Approximate values from a learned model for known or invented materials (not calculations)

Task: estimate the ML-r²SCAN result for (Bi,Sn)O_x-inserted amorphous SiO₂/HfO₂ (inserted cations: 75% Bi, 25% Sn) (remark: a learned potential made the glass; this method failed a lab check; the HfO2 is largely crystalline).
Answer: V_t shift -0.538 V

Task: estimate the ML-r²SCAN result for Sn₆In₄Pr₃Ca₃ (space group #156).
Answer: incompressibility 49.1 GPa